Machine-learning estimates, not calculations

A pair made of a substitutional Ag atom and Li at an interstitial site in Si was studied in surrogate hybrid DFT (HSE06), where its binding energy (positive if they attract) (Ag_Si(0) + Li_i(+1) → Ag_Si–Li_i(+1)) equals 0.42 eV.